Estimates, from a fitted model

For each compound: ML-estimated fundamental band gap [electron volts]; ML-estimated formation energy [eV/atom]; ML-estimated high-frequency dielectric constant
LiSr2GaC4N8 4.04 -0.58 3.45
SbCuOS0.27Se0.73 1.10 -0.73 12.0
In2GeZnS6 (P21/c, #14) 2.81 -0.75 5.5
InAs0.93Sb0.07 (F-43m, #216) 0.34 -0.27 12.6
SrO0.96S0.04 5.25 -3.06 3.51
Ag2MnSr2Te2O2 1.20 -1.58 7.5
lutetium hafnate 4.96 -3.80 4.08
RbH3C6Br2O 3.24 -0.28 2.98
potassium gallium disulfide 3.65 -1.26 4.07
CrLiNaO4 2.49 -2.03 3.29
AgGa3Rb2Se6 (C2/c, #15) 1.95 -0.93 5.1
RhZn2RbBr2O3 2.91 -1.42 3.37
Ag0.95Cs0.05Cd2AlSe4 1.87 -0.71 5.8
K3BiS4 2.02 -0.98 4.22
Zn2.88Mg0.12N2 1.52 -0.15 7.0
Pb0.82Sr0.18Se 0.67 -0.79 17.2